Every entry in this file is a machine-learned estimate of what the listed functional would return, not a calculated or measured result. Some random noise has been added.

Entry for an interstitial platinum atom neighboring an interstitial tungsten atom in diamond-cubic germanium (Fd-3m): ML-HSE06 hybrid DFT binding energy Eb (energy cost of separating the pair) for neutral defects = about 1.2 eV.
Result for the Zn_Ge–Mo_Ge complex in Ge (germanium), ML-HSE06 hybrid DFT level, E_b for neutral pair from neutral constituents (> 0 is attractive): about 0.1 eV.
This section concerns the Zr_{i}–Al_{Ge} center in zinc blende Si0.5Ge0.5 (alloy in an ordered configuration), whose binding energy (positive if they attract) (between neutral defects) in ML-HSE06 hybrid DFT is 1.2 eV.
For Ag on Si's site next to F on Si's site in zinc-blende SiGe (F-43m, an ordered alloy), we find the ML-HSE06 hybrid DFT association energy (neutral defects, positive means attraction) to be 1.5 eV.
The ML-HSE06 hybrid DFT prediction for the E_bind (neutral defects, positive = bound) of Na on Ge's site next to S on Si's site in zinc-blende SiGe (F-43m, an ordered alloy) is 2.90 eV.
The ML-HSE06 hybrid DFT result for the E_bind (positive means attraction) for neutral defects of the (Au_Ge + Fe_Ge) complex in zincblende GeSi (alloy in an ordered configuration) is 0.5 eV.
Our ML-HSE06 hybrid DFT estimate of the sequential binding energy (energy with which the preformed neutral cluster holds one further neutral interstitial) for the P4V complex in elemental silicon-I after capturing a single silver interstitial is 3.7 eV.
The value we adopt for the ML-HSE06 hybrid DFT E_bind (neutral pair from neutral constituents, > 0 is attractive) of the (Fe_{Si} + Li_{Si}) complex in diamond cubic Si is 1.7 eV.
Going by ML-HSE06 hybrid DFT, the full dissociation energy (cost of separating the cluster into a vacancy and individual dopants, all neutral) for the MgInV complex in diamond-cubic Ge (Fd-3m) should be 2.4 eV.
Entry for Fe on Si's site next to Sn on Ge's site in zinc-blende SiGe (F-43m, an ordered alloy): ML-HSE06 hybrid DFT binding energy of the complex for neutral defects (positive = bound) = 0.2 eV.
Our ML-HSE06 hybrid DFT estimate of the binding energy E_b (neutral defects, energy released on pairing) for the Liᵢ–Ptᵢ pair in zincblende Si₀.₅Ge₀.₅ (chemically ordered alloy) is 1.2 eV.
For the defect in silicon made by adding the vanadium interstitial to a monovacancy with three Te substituted in its first shell (remark: all defects neutral), we find the ML-HSE06 hybrid DFT interstitial trapping energy to be 1.1 eV.
Going by ML-HSE06 hybrid DFT, the pair binding energy for neutral pair from neutral constituents (isolated defects minus complex) for a Zn interstitial defect adjacent to an Au interstitial defect in diamond-cubic Ge should be 2.2 eV.
In this work, the interstitial trapping energy for an extra molybdenum atom between lattice sites held at the dopant-decorated vacancy Si3V in α-germanium (remark: all defects neutral) at the ML-HSE06 hybrid DFT level is 4.05 eV.
In the case of Al on Si's site next to Be on Si's site in diamond cubic Si (Fd-3m), the binding energy E<sub>b</sub> for neutral pair from neutral constituents (energy cost of separating the pair) from ML-HSE06 hybrid DFT is 0.4 eV.
